Compound  Space group  System  Theory  γ_surf [J m-2]
bismuth silver oxide Bi₂Ag₄O₉  P3̄c1, #165  (0001) face  ML-r²SCAN  0.5